Estimated by a model fitted to DFT

* sphalerite ZnTe, nearest-neighbor pair of P at a Te site and a F_Te substitution: ML-predicted HSE06 pair binding energy (F_Te(+1) + P_Te(-1) → F_Te–P_Te(0)) 0.42 eV
* β-Ga2O3, single F interstitial next to Be substituting for Ga: ML-predicted HSE06 binding energy of the neutral pair 0.99 eV
* alpha-Al2O3 (R-3c), nearest-neighbor pair of a Zr_Al substitution and a Be_Al substitution: estimated HSE06 binding energy of the -1 complex 0.37 eV
* β-SiC, Sr_Si-H_i complex: ML-predicted HSE06 binding energy (attraction positive) for Sr_Si(-1) + H_i(+1) → Sr_Si–H_i(0) 2.15 eV
* zinc-blende ZnS, nearest-neighbor pair of an O interstitial and a H_i interstitial: ML-predicted HSE06 complex binding energy, H_i(+1) + O_i(-2) → H_i–O_i(-1) 1.77 eV
* c-Si, C_i-Cl_i complex: ML-predicted HSE06 binding energy (attraction positive) for C_i(0) + Cl_i(+1) → C_i–Cl_i(+1) 1.6 eV
* bixbyite In2O3, Ta-on-In substitution next to Zn at a site normally held by In: surrogate HSE06 reaction energy gain for Ta_In(+2) + Zn_In(-1) → Ta_In–Zn_In(+1) 0.99 eV
* rutile SnO2, nearest-neighbor pair of interstitial O and C at an O site: estimated HSE06 binding energy (positive if they attract) (C_O(+5) + O_i(0) → C_O–O_i(+5)) 3.05 eV
* beta-Si3N4, La on Si's site next to Y on Si's site: ML-predicted HSE06 binding energy of the pair in charge state -1 0.51 eV
* rutile (TiO2), Y_Ti substitutional defect immediately neighbouring Ge substituting for Ti: estimated HSE06 pair binding energy at total charge +1 0.15 eV
* wurtzite GaN (P63mc), Mg_Ga-V_N pair: ML-HSE06 fixed-charge binding energy (q = +2) 1.63 eV
* monoclinic HfO2 (P21/c), Sn on Hf's site next to interstitial Fe: ML-predicted HSE06 reaction energy gain for Sn_Hf(-2) + Fe_i(0) → Sn_Hf–Fe_i(-2) 0.39 eV
* zinc-blende InP (F-43m), Ba-on-In substitution next to O on the P sublattice: estimated HSE06 neutral-state association energy 2.35 eV
* monoclinic ZrO2, Ge_Zr-In_Zr pair: ML-HSE06 binding energy (positive if they attract) (Ge_Zr(-2) + In_Zr(-1) → Ge_Zr–In_Zr(-3)) -0.18 eV
* bixbyite Y2O3, silicon atom occupying an yttrium site next to a manganese atom at an interstitial site: ML-estimated HSE06 E_B (neutral) 1.6 eV
* zinc-blende SiGe (F-43m), Ag-on-Si substitution with a single Si vacancy as its nearest neighbour, an ordered alloy: surrogate HSE06 binding energy for Ag_Si(0) + v_Si(0) → Ag_Si–v_Si(0) 1.05 eV